ML estimates for possibly hypothetical materials (not calculations).

[ML-r²SCAN with HSE06 band edges] Ti2In5 on InAlAs2(110) (remark: this method failed a lab check): barrier height ΦBn = 0.52 eV
[ML-r²SCAN with HSE06 band edges] TaPt2 on Si(100) (remark: this method failed a lab check): barrier height ΦBn = 0.63 eV
[ML-r²SCAN with HSE06 band edges] Bi on GaN(0001) (remark: this method failed a lab check): barrier height ΦBn = 0.67 eV
[ML-r²SCAN with HSE06 band edges] Hf5Ge3 on GaN(10-10) (remark: this method failed a lab check): barrier height ΦBn = 0.71 eV
[ML-r²SCAN with HSE06 band edges] ErAu on AlN(000-1) (remark: this method failed a lab check; 4f levels left out): barrier height ΦBn = 2.00 eV
[ML-r²SCAN with HSE06 band edges] NbPd3 on CdS(0001) (remark: this method failed a lab check): barrier height ΦBn = 0.07 eV
[ML-r²SCAN with HSE06 band edges] Au3Cu on CdTe(001) (remark: this method failed a lab check): barrier height ΦBn = 0.40 eV
[ML-r²SCAN with HSE06 band edges] YCu5 on Si(110), with interfacial H (remark: this method failed a lab check): barrier height ΦBn = 0.41 eV
[ML-r²SCAN with HSE06 band edges] Pd2Si on SiGe(100) (remark: this method failed a lab check): barrier height ΦBn = 0.76 eV
[ML-r²SCAN with HSE06 band edges] La4Rh3 on 3C-SiC(100) (remark: this method failed a lab check): barrier height ΦBn = 0.53 eV
[ML-r²SCAN with HSE06 band edges] HfGe2 on BAs(110) (remark: this method failed a lab check): barrier height ΦBn = 1.49 eV
[ML-r²SCAN with HSE06 band edges] LaPd5 on AlGaAs2(001) (remark: this method failed a lab check): barrier height ΦBn = 0.99 eV